Estimates, from a fitted model

# ML-estimated linear thermal expansion coefficient [ppm/K]; ML-estimated bulk modulus [GPa]; ML-estimated formation enthalpy [eV/atom]; ML-estimated shear modulus G [GPa]; ML-estimated Young's modulus [GPa]
MgSb is 13.6 42.1 -0.37 23.4 58
monoclinic KGaGe2O6 [C2/c] is 8.4 86 -2.1 46.2 120
NaLu(WO4)2 is 10.1 117 -2.7 41.1 100
ZrC0.768Si0.192 is 7.9 178 -1.0 135 320
C13Rb2 is 11.3 93 -0.02 70 170
SrDyCoO4 is 10.1 142 -2.8 75 190
VTePO6 is 11.8 53 -2.0 39.0 100
LaBiO3 is 12.4 74 -2.5 34.3 90
CuGeS3 is 10.9 34.0 -0.41 19.0 49
Cd0.17Ge0.83Te is 16.6 38.0 -0.23 19.1 51
Mo3Fe is 8.1 252 0.03 107 290
BiFeTeS6 is 14.8 33.9 -0.25 17.2 43
Sc0.72Ho0.28Sb3 is 14.3 59 -0.56 30.7 80
TlHf2BiO6 is 6.5 126 -2.7 67 160
Ba9TiCo2B6O22 is 12.7 83 -2.9 37.7 100
Tl4SiC4 is 14.0 49.7 0.63 23.8 61
Re0.5Mn1.5 is 15.2 195 -0.04 100 250
cubic Be2FeH6 [Fm-3m] is 19.6 87 -0.10 64 160
Cr2P4Sr3O16 is 11.2 69 -2.9 35.8 90
MnCl is 25.9 25.6 -1.0 14.9 38
YTa6O8 is 6.8 225 -2.5 112 280
Cl5H6N2Sb is 31.9 11.5 -0.56 5.8 15
Co0.35Zn0.65O is 9.6 148 -1.6 49.2 130
YbAg13 is 18.5 95 -0.08 28.1 80